ML estimates for known or invented materials (not calculations)

Within ML-HSE06, an O-on-C antisite defect in monoclinic C8H20F4O4Te in P2_1, monoclinic (remark: further charges may be stable) is found to have a transition level above valence band (0/-1) of 4.47 eV. F vacancy in K2HoF5 in Pnma was studied in ML-HSE06 (remark: further charges may be stable; 4f levels left out), where its transition level above valence band (0/-1) equals 8.53 eV.